Calculated results with some random noise added

* h-boron nitride (space group P63/mmc, hexagonal), pair made of a N-on-B antisite defect and a C substitutional on B: approximate HSE (remark: some electrons of C_B–N_B(-2) may be the host's own; the host may rearrange around N_B(-1)) pair binding energy (C_B[−] + N_B[−] ⇌ (C_B-N_B)[2−], energy cost of separating the pair) 2.24 eV
* 2H-MoS2 (space group P63/mmc), C on S's site next to a vacancy of Mo: approximate HSE (remark: C_S–v_Mo can rearrange into a lower defect) pair binding energy (C_S[0] + V_Mo[−] ⇌ (C_S-V_Mo)[−], energy cost of separating the pair) 2.18 eV